A machine-learned model estimated all of the following values to approximate the stated functional; they are not calculations or measurements. Some random noise has been added.

Result for Ag(111) deposited over 3.1e14 Mn atoms per square centimetre on rutile-type OsO2(101) (remark: not checked against measurements), ML-predicted r2SCAN level, interfacial work of separation: 0.93 J/m2.
The ML-predicted HSE06 value of the pair binding energy (neutral charge states, negative if unbound) for one S atom in place of a host Se atom and Au at a site normally held by W on neighbouring sites in monolayer WSe2 is 0.1 eV.
The ML-predicted HSE06 number for the neutral-pair binding energy of the Te_As substitutional defect immediately neighbouring O substituting for As in GaAs is 0.5 eV.
In ML-predicted r2SCAN, the segregation energy associated with one Ni atom in an interstitial position at the interface of CuAl on Si(111) (remark: an idealized interface) is -1.6 eV.
The table lists the ML-predicted HSE06 pair stabilization energy (energy saved by combining two neutral defects into a neutral complex) for a defect pair in monolayer MoTe2 with Co substituting for Te next to the Li adatom as about 1.6 eV.
Next is Nb at an interstitial site and B substituting for Zn side by side in ZnSe (F-43m), where ML-predicted HSE06 puts the neutral complex binding energy at about 2.1 eV.
